crystal	symmetry	method	bulk modulus [GPa]
YRhGa intermetallic	P6_3mc	ML-DFT (r2SCAN)	109
MoRu3Cu2	P4/mmm	ML-DFT (r2SCAN)	248
Nb3O5 (niobium oxide)	Cc	ML-r2SCAN+U	172
SmNb6Zn2PdAu2	P4/mmm	ML-DFT (r2SCAN)	143